K2Ti6O13 (space group C2/m) | ML-DFT-r2SCAN | electronic part of the relative permittivity at the r²SCAN level 4.78
Na2CoSe2O8 (space group P-1, No. 2) | ML-r2SCAN+U and HSE06 | clamped-ion dielectric permittivity ε(∞) 2.69
Li3NaF8 (space group P-4m2, No. 115) | ML-PBEsol+U | clamped-ion dielectric permittivity ε(∞) 2.80
Zn9Mn3Te4Se8 (space group R3m, No. 160) | ML-HSE06, on the structure from r2SCAN | clamped-ion dielectric permittivity ε(∞) 6.44